Machine-learning estimates, not calculations

formula & theory & remark & interface separation energy [J m-2] \\
\hline
PtS$_2$(0001) [P$\bar{3}$m1]/6H SiC(0001)B & surrogate r²SCAN+rVV10 & - & 0.86 \\
copper zinc germanium sulfide (001) grown on Ca$_{3}$Ti$_{2}$O$_{7}$(110) & surrogate r²SCAN+rVV10 & - & 0.85 \\
Ti$_6$O(0001) [P$\bar{3}$1c]/Pr$_2$O$_3$(0001) [P$\bar{3}$m1] & surrogate r²SCAN+rVV10 & this method failed a lab check: work of separation & 2.29 \\
NiB(111) [Cmcm]/BaPd(010) [Cmcm] & surrogate r²SCAN+rVV10 & - & 1.52 \\